ML estimates for possibly hypothetical materials

With an ML model of the study of adsorption in HSE06 (starting from r2SCAN's structures), we obtain for a (103)-oriented In3Ga10Re2B3W surface (No. 123) an E_ads(S) from HSE06 of -1.61 eV.
With ML-r2SCAN, we obtain for a (100)-oriented surface of PtCdIn3 intermetallic (No. 221) an E_ads(F) from r2SCAN of -0.96 eV.